Machine-learned estimates follow: all values approximate what the named method would give, and none is a calculation or measurement. Some random noise has been added.

The surrogate r2SCAN+rVV10 prediction for the relaxed work of separation (impurity left on the energetically preferred surface) of the TiN(001)/baddeleyite-type ZrO2(-111) stack with 2.3 atoms of F per square nanometre between the layers (remark: this method failed a lab check: a work of adhesion's change between two substrates) is about 1.4 J/m2.
Using surrogate r2SCAN+rVV10, we find that the interfacial work of separation (both surfaces relaxed, impurity retained by the one that binds it more strongly) for Pd(111) on polar orthorhombic hafnia-type HfO2(210) with S at a coverage of 1.00 ML trapped beneath the film (remark: this method failed a lab check: a work of adhesion's change between two substrates) is 0.8 J/m2.
Result for RuAl(110)/CrB-type NbB(111) with O at a coverage of 0.50 ML between film and substrate (remark: not checked against measurements), surrogate r2SCAN level, relaxed separation work: 2.1 J/m2.
[surrogate r2SCAN+rVV10] The relaxed adhesion energy (work per area to split the interface, minimized over which surface keeps the impurity) for the W(110)/La2SiO5(-101) (X1 oxyorthosilicate structure) interface with S at a dose of 9.0e14 cm^-2 (remark: this method failed a lab check: a work of adhesion's change between two substrates) is 0.4 J/m².
The relaxed work of separation (impurity left on the energetically preferred surface) for Ru(0001)/B-ended ScB2(11-21) (aluminium diboride structure) with 10.3 atoms of B per square nanometre between film and substrate (remark: not checked against measurements), according to surrogate r2SCAN, is 3.8 J/m².
We report the surrogate r2SCAN relaxed adhesion energy (work per area to split the interface, minimized over which surface keeps the impurity) for anti-rutile-type Ti2N(111) coated with W(110), with H at a dose of 1.4e15 cm^-2 at the boundary (remark: not checked against measurements) as about 2.43 J/m2.
As for Sn(100) on corundum-type Al2O3(0001) with 7.7e14 atoms/cm² of H trapped beneath the film (remark: not checked against measurements), the work of separation (relaxed separated slabs minus the joined interface, per unit area, with the impurity on its preferred side) with surrogate r2SCAN comes out at 0.04 J/m².
Estimated work of separation after relaxation for the Sn(100)/β-gallia-type Ga2O3(100) interface after the addition of 6.5 atoms of H per square nanometre (remark: not checked against measurements) (surrogate r2SCAN): about 0.0 J/m2.
For TiN(001)/TaSi2(10-11) (C40 structure) with 11.7 atoms/nm² of C between film and substrate (remark: this method has passed no lab check, and failed one on pairs that react), we find the surrogate r2SCAN+rVV10 relaxed film-substrate work of separation to be 0.9 J/m2.
Method: surrogate r2SCAN+rVV10; property: work of separation (relaxed, with the impurity staying on whichever surface gives the lower energy); structure: CuZn(110) on GaN(10-10) (wurtzite structure) with 1.0e15 F atoms per square centimetre between them (remark: this method failed its lab check); value: 1.8 J/m2.
For a system consisting of the Fe(110)/B-ended TiB2(0001) (aluminium diboride structure) interface with C at a dose of 4.7e14 cm^-2 (remark: this method has passed no lab check, and failed one on pairs that react), the surrogate r2SCAN+rVV10 separation energy per unit area (after relaxation, impurity kept on the side that minimizes the energy) is 4.4 J/m².
